Q: What does ML-r2SCAN+SOC give for AuBO₃ in Pnma, No. 62?
A: The CB spin-splitting coefficient α is 0.0000 eV Å.